Surrogate-model predictions

Compound & Space group & System & Theory & Migration barrier [eV] \\
\hline
bixbyite Y₂O₃ & Ia-3, No. 206 & diffusion of the Sr_Y-V_Y complex, net charge -4 & ML-predicted DFT-HSE06 & 2.67 \\
zincblende GaP & F-43m, No. 216 & diffusion of the Sr_Ga-V_Ga complex, net charge -4 & ML-DFT-r2SCAN & 2.39 \\
Si & Fd-3m & Sb migration by the interstitial mechanism, diamond-cubic, charge 0 & estimated DFT-HSE06 & 0.77 \\
AlN & P63mc & Pt migration by the interstitial mechanism, wurtzite, charge +2 & ML-DFT-HSE06 & 1.85 \\
Sc2O3 & Ia-3 & Sn migration by the interstitial mechanism, bixbyite, charge +2 & estimated DFT-r2SCAN & 1.64 \\
Rh & Fm-3m & Cl migration by the vacancy mechanism, fcc, on Rh's site, paired with a vacancy of Rh & ML-DFT-r2SCAN & 1.24 \\
diamond-cubic C & Fd-3m, No. 227 & diffusion of interstitial Sr, doubly positive & surrogate DFT-r2SCAN & 2.72 \\
4H-SiC & P6₃mc, No. 186 & diffusion of the In_C-V_C complex, singly positive & surrogate DFT-r2SCAN & 6.4 \\
CaF2 & Fm-3m & As migration by the vacancy mechanism, fluorite-type, on F's site, paired with a vacancy of F, charge -1 & ML-DFT-HSE06 & 2.37 \\
rutile SnO₂ & P4₂/mnm, No. 136 & diffusion of interstitial Ti, doubly positive & ML-DFT-HSE06 & 1.5 \\
Si2N2O & Cmc21 & Lu migration by the interstitial mechanism, orthorhombic, charge +1 & estimated DFT-HSE06 & 1.08 \\
corundum Al₂O₃ & R-3c, No. 167 & diffusion of interstitial Re, doubly positive & ML-DFT-r2SCAN & 3.49 \\
zincblende ZnS & F-43m, No. 216 & diffusion of interstitial Ti, singly positive & ML-predicted DFT-r2SCAN & 1.36 \\
monoclinic ZrO₂ & P2₁/c, No. 14 & diffusion of interstitial N, singly positive & surrogate DFT-HSE06 & 2.44 \\
La2O3 & P-3m1 & Lu migration by the vacancy mechanism, hexagonal, on La's site, paired with a vacancy of La, charge -3 & ML-predicted DFT-r2SCAN & 1.89 \\
polar orthorhombic HfO₂ & Pca2₁, No. 29 & diffusion of the In_Hf-V_Hf complex, net charge -5 & surrogate DFT-r2SCAN & 2.34 \\